Machine-learning estimates for known or invented materials (not calculations):

Ga2HoRe3 in P6/mmm
functional: ML-r²SCAN
remark: 4f levels left out
predicted band gap: 0.00 eV

La2O7Zr2 in Fd-3m
functional: ML-HSE
predicted band gap: 5.60 eV